Ba2MnZn2As2O2 (space group I4/mmm) by ML-DFT (r2SCAN) → αV/3 at room temperature 16.0 ppm/K
glassy silicon aluminum boron oxynitride (Al/(Si+Al+B) = 0.32, B/(Si+Al+B) = 0.27, N/(N+O) = 0.36) by ML-r²SCAN with HSE06's shift (remark: a learned potential made the glass; this method failed a lab check) → estimated Tauc gap 5.37 eV
I-42d AgInSe2(110) on a F-43m BAs(110) substrate by ML-r²SCAN+rVV10 with HSE06 band edges → valence-band offset (AgInSe2 minus BAs) -0.71 eV
Hf2Mg3ZrSi2SnO12 (space group P2_1/c) by ML-r²SCAN+rVV10 → estimated VBM–CBM gap 1.78 eV